# Output of a DFT surrogate for possibly hypothetical materials

| compound | method | remark | result |
|---|---|---|---|
| Ia-3 Dy2O3(110) on P-43m Cu3VS4(110) | ML-r2SCAN+rVV10 with HSE06 band edges | 4f levels left out | valence-band offset (Dy2O3 minus Cu3VS4) -1.77 eV |
| Fm-3m KCl(100) on P21 HfZrO4(001) [ferroelectric hafnia (100)] | ML-r2SCAN+rVV10 with HSE06 band edges | - | valence-band offset (KCl minus HfZrO4) -0.14 eV |
| tetragonal Ga2Te5 (121)/orthorhombic GeS (001) stack | ML-r2SCAN+rVV10 with HSE06 band edges | - | valence-band offset (Ga2Te5 minus GeS) -0.30 eV |
| rock-salt KI (100)/orthorhombic Ag2O3 (010) stack | ML-r2SCAN+rVV10 with HSE06 band edges | - | valence-band offset (KI minus Ag2O3) 0.09 eV |
| rhombohedral RbSmS2 (10-14)/PbFCl-type BaHCl (001) stack | ML-r2SCAN+rVV10 with HSE06 band edges | 4f levels left out | valence-band offset (RbSmS2 minus BaHCl) 0.64 eV |
| monoclinic MnPS3 (001)/trigonal La2O3 (0001) stack | ML-r2SCAN+rVV10 with HSE06 band edges | - | valence-band offset (MnPS3 minus La2O3) -0.55 eV |
| rhombohedral Bi2Te3 (0001)/tetragonal AlInAs2 (100) [zincblende (110)] stack | ML-r2SCAN+rVV10 with HSE06 band edges | - | valence-band offset (Bi2Te3 minus AlInAs2) -0.35 eV |
| monoclinic LuTaO4 (010)/zinc-blende AlSb (110) stack | ML-r2SCAN+rVV10 with HSE06 band edges | - | valence-band offset (LuTaO4 minus AlSb) -4.44 eV |
| cubic BAs (110)/orthorhombic PtGeSe (010) stack | ML-r2SCAN+rVV10 with HSE06 band edges | - | valence-band offset (BAs minus PtGeSe) 0.23 eV |
| I4/mmm Cs2HgO2(001) on I4/mmm Sr3Ti2O7(001) | ML-r2SCAN+rVV10 with HSE06 band edges | - | valence-band offset (Cs2HgO2 minus Sr3Ti2O7) -0.21 eV |
| orthorhombic K2S3 (110)/monoclinic Ga2O3 (100) stack | ML-r2SCAN+rVV10 with HSE06 band edges | - | valence-band offset (K2S3 minus Ga2O3) 2.76 eV |
| cubic MgS (100)/fergusonite GdNbO4 (010) stack | ML-r2SCAN+rVV10 with HSE06 band edges | 4f levels left out | valence-band offset (MgS minus GdNbO4) 2.54 eV |
| orthorhombic InSbS3 (001)/tetragonal AlInAs2 (100) [zincblende (110)] stack | ML-r2SCAN+rVV10 with HSE06 band edges | - | valence-band offset (InSbS3 minus AlInAs2) -1.29 eV |
| cubic SnTe (100)/monoclinic InTaO4 (11-1) stack | ML-r2SCAN+rVV10 with HSE06 band edges | - | valence-band offset (SnTe minus InTaO4) 4.09 eV |
| cubic CaS (100)/hexagonal CuI (11-20) stack | ML-r2SCAN+rVV10 with HSE06 band edges | - | valence-band offset (CaS minus CuI) -1.13 eV |
| I-42d AgInS2(101) on I4mm Pb2ZrTiO6(110) [perovskite (100)] | ML-r2SCAN+rVV10 with HSE06 band edges | - | valence-band offset (AgInS2 minus Pb2ZrTiO6) 1.13 eV |
| pyrochlore Ca2Nb2O7 (110)/cubic MgTe2 (110) stack | ML-r2SCAN+rVV10 with HSE06 band edges | - | valence-band offset (Ca2Nb2O7 minus MgTe2) -1.82 eV |
| 4H-CdBr2 (0001) [4H polytype]/cubic Si (111) stack, coincidence cell 4 | ML-r2SCAN+rVV10 with HSE06 band edges | - | valence-band offset (CdBr2 minus Si) -2.75 eV |
| trigonal HfSe2 (0001)/WO2 (0001) (R3m) stack | ML-r2SCAN+rVV10 with HSE06 band edges | - | valence-band offset (HfSe2 minus WO2) -0.31 eV |
| tetragonal BiOI (001)/orthorhombic Sr2Nb2O7 (010) stack | ML-r2SCAN+rVV10 with HSE06 band edges | - | valence-band offset (BiOI minus Sr2Nb2O7) 0.57 eV |
| CaFe2O4-type SrY2O4 (001)/tetragonal AlInAs2 (100) [zincblende (110)] stack | ML-r2SCAN+rVV10 with HSE06 band edges | - | valence-band offset (SrY2O4 minus AlInAs2) -2.68 eV |
| layered antiperovskite Na4OI2 (001)/tetragonal CuInSe2 (101) stack | ML-r2SCAN+rVV10 with HSE06 band edges | - | valence-band offset (Na4OI2 minus CuInSe2) -0.22 eV |
| rhombohedral Th3N4 (0001)/tetragonal CuGaS2 (103) stack | ML-r2SCAN+rVV10 with HSE06 band edges | - | valence-band offset (Th3N4 minus CuGaS2) -0.06 eV |
| half-Heusler YNiSb (110)/anti-bixbyite Mg3P2 (110) stack | ML-r2SCAN+rVV10 with HSE06 band edges | - | valence-band offset (YNiSb minus Mg3P2) 1.71 eV |